Surrogate-model predictions

crystal	theory	remark	interfacial work of separation [J/m2]
Ca (001) coating on IrO<sub>2</sub> (101)	ML-predicted r²SCAN+rVV10	this method has passed no lab check, and failed one on pairs that react	3.74
I4/mcm TiSb<sub>2</sub> (101)/P6<sub>3</sub>/m PrBr<sub>3</sub> (11-20) stack	ML-predicted r²SCAN+rVV10	this method failed a lab check: work of separation	0.38
Mg(0001) on TiO2(101) (anatase structure)	ML-predicted r²SCAN+rVV10	this method failed a lab check: a work of adhesion's change between two substrates	1.15
Pnma PdSi (011)/Immm Rb<sub>2</sub>PtS<sub>2</sub> (001) stack	ML-predicted r²SCAN+rVV10	this method failed a lab check: work of separation	0.5
C2/c ZrMo<sub>2</sub>O<sub>8</sub> (20-1)/P-3m1 CaI<sub>2</sub> (0001) stack	ML-predicted r²SCAN+rVV10	-	0.27
I4/mmm Ca<sub>4</sub>Bi<sub>2</sub>O (001)/Fm-3m CrN (100) stack	ML-predicted r²SCAN+rVV10	-	1.09
I4/mmm La<sub>2</sub>BiO<sub>2</sub> (103)/Imma BaAg<sub>2</sub> (011) stack	ML-predicted r²SCAN+rVV10	-	0.83
P6<sub>3</sub>/mmc ZrNi<sub>3</sub> (10-10)/I4<sub>1</sub>/a SrAu<sub>2</sub>O<sub>4</sub> (110) stack	ML-predicted r²SCAN+rVV10	this method failed a lab check: work of separation	4.46
P6<sub>3</sub>mc AlN (10-10)/P-42<sub>1</sub>m BaS<sub>3</sub> (100) stack	ML-predicted r²SCAN+rVV10	-	0.76
Pm-3m TmIn<sub>3</sub> (110)/P6<sub>3</sub>/mcm Zr<sub>5</sub>Ge<sub>3</sub> (10-10) stack	ML-predicted r²SCAN+rVV10	-	2.75
Fm-3m NdSe (100)/Fm-3m NbN (100) stack	ML-predicted r²SCAN+rVV10	-	1.33
Fm-3m Ag(100) on Pnma IrGe(011)	ML-predicted r²SCAN+rVV10	-	2.04
P6<sub>3</sub>/mmc NiSb (10-11)/Fd-3m LaPt<sub>2</sub> (100) stack	ML-predicted r²SCAN+rVV10	-	2.61
Pm-3m HoRh (111)/R-3m BaNiF<sub>6</sub> (11-20) stack	ML-predicted r²SCAN+rVV10	this method failed a lab check: work of separation	4.66
Pnma IrSi (011)/I4/m Nb<sub>5</sub>Te<sub>4</sub> (100) stack	ML-predicted r²SCAN+rVV10	-	1.33
Fm-3m LiI (111)/P-3m1 La<sub>2</sub>O<sub>2</sub>S (0001) stack	ML-predicted r²SCAN+rVV10	-	0.87
I4/mmm Tb2O2Te(101) on R-3m Sr2NBr(0001)	ML-predicted r²SCAN+rVV10	-	0.38
P6/mmm LaCu<sub>2</sub> (10-11)/I4/m Nb<sub>4</sub>N<sub>5</sub> (100) stack	ML-predicted r²SCAN+rVV10	-	2.36
P4/nmm NdOCl (001)/Im-3 IrP<sub>3</sub> (100) stack	ML-predicted r²SCAN+rVV10	-	0.34
Pm-3m HoRh (110)/C222<sub>1</sub> Y<sub>3</sub>TaO<sub>7</sub> (110) stack	ML-predicted r²SCAN+rVV10	this method failed a lab check: work of separation	1.82
Pm-3n Mo<sub>3</sub>Ga (100)/Pm-3n W (100) stack	ML-predicted r²SCAN+rVV10	-	6.44
P-3m1 La<sub>2</sub>O<sub>2</sub>Se (0001)/Pnma SrGd<sub>2</sub>O<sub>4</sub> (100) stack	ML-predicted r²SCAN+rVV10	-	0.6
Fm-3m Th (100)/I4/mmm Ba<sub>2</sub>ZnN<sub>2</sub> (110) stack	ML-predicted r²SCAN+rVV10	this method failed a lab check: work of separation	1.82
P6<sub>3</sub>/mmc ZrNi<sub>3</sub> (0001)/Pnnm CuSe<sub>2</sub> (101) stack	ML-predicted r²SCAN+rVV10	-	2.74
P6<sub>3</sub>/mmc C (0001)/Pnma SrCaGe (001) stack	ML-predicted r²SCAN+rVV10	this method failed a lab check: work of separation	0.56
Pm-3m TbZn (110)/I4/mcm Ta<sub>5</sub>Si<sub>3</sub> (110) stack	ML-predicted r²SCAN+rVV10	-	3.34
Fm-3m Ni (110)/P4<sub>2</sub>/mnm TaO<sub>2</sub> (100) stack	ML-predicted r²SCAN+rVV10	-	2.04
P6<sub>3</sub>/mcm Sc<sub>5</sub>Si<sub>3</sub> (10-10)/P-4m2 InGaAs<sub>2</sub> (100) [zincblende (110)] stack	ML-predicted r²SCAN+rVV10	this method failed a lab check: work of separation	2.17
Pnnm Pd2B(101) on Pm-3m MgAg(110)	ML-predicted r²SCAN+rVV10	-	2.58
C2/m TaSb2(20-1) on Pnma ScAlO3(100)	ML-predicted r²SCAN+rVV10	this method failed a lab check: work of separation	0.73
R-3m CaGa<sub>2</sub>As<sub>2</sub> (10-14)/Cmm2 V<sub>2</sub>MoO<sub>8</sub> (010) stack	ML-predicted r²SCAN+rVV10	-	1.62
CoAl (110) coating on C-terminated WC (0001)	ML-predicted r²SCAN+rVV10	this method has passed no lab check, and failed one on pairs that react	5.59